Compound & Space group & System & Theory & Remark & Result \\
\hline
GeSeTe & P2$_{1}$/c & vanadium replacing Ge & ML-hybrid DFT (HSE06) & further charges may be stable & transition level above valence band (0/-1) 0.63 eV \\
Pt$_{2}$Ga$_{3}$/Si(111) stack, with interfacial Ir & - & - & ML-r²SCAN with HSE06 band edges & this method failed a lab check & electron barrier 0.68 eV \\